Machine-learning estimates, not calculations

When CuZn(110) on WC-ended W2C(110) (ζ-Fe2N structure) is calculated with surrogate r2SCAN+rVV10 (remark: this method has passed no lab check, and failed one on pairs that react), the work of separation is 3.2 J/m². When the cubic V(100)/hexagonal Y5Ge3(10-10) interface is calculated with surrogate r2SCAN+rVV10, the work of separation is 2.84 J/m². When the cubic TiRu(110)/cubic InTe(111) interface is calculated with surrogate r2SCAN+rVV10, the work of separation is 2.16 J/m². We ran surrogate r2SCAN+rVV10 on P4/nmm ZrSiS(001) on Fm-3m Co2MnSi(211) and found that its work of separation is 1.52 J/m².